Approximate values from a learned model for materials that may not exist (not simulated directly)

* Ca2Cu7Ga (space group P-4m2): ML-r²SCAN α_s (opaque sample) 23.7 %
* BaPd2Mg5 (space group Immm): ML-r²SCAN α_s (opaque sample) 23.8 %